Surrogate-model predictions

| Crystal | Symmetry | Case | Method | Remark | Result |
|---|---|---|---|---|---|
| polar orthorhombic hafnium oxide | Pca21 | pair made of lithium at an interstitial site and vanadium at an interstitial site | estimated HSE06 | shallow levels aren't counted | E(0/-) - E_VBM 5.2 eV |
| wurtzite GaN | P63mc | vacancy of Ga next to interstitial N | ML-HSE06 | shallow levels aren't counted | E(+/0) - E_VBM 1.08 eV |
| 4H-silicon carbide | - | interstitial nitrogen (N(i)) diffusion, charge state -2 | ML-HSE06 | - | migration barrier 2.34 eV |
| 2H-aluminum nitride | - | tantalum–chlorine defect pair (Ta(Al)–Cl(i)) | ML-HSE06 | - | pair binding energy for neutral pair from neutral constituents (positive = bound) 2.67 eV |
| α-Al2O3 | R-3c | N on O's site next to interstitial Co | ML-predicted HSE06 | - | pair binding energy for neutral pair from neutral constituents (positive = bound) 4.78 eV |
| diamond-cubic silicon | - | interstitial cobalt (Co(i)) diffusion, charge state +2 | ML-estimated r2SCAN | - | migration barrier 0.58 eV |
| monoclinic zirconia | - | arsenic–boron defect pair (AsZr–BZr) | estimated HSE06 | - | pair binding energy for As(Zr)⁺ + B(Zr)⁻ ⇌ (As(Zr)–B(Zr))⁰ (positive = bound) 0.82 eV |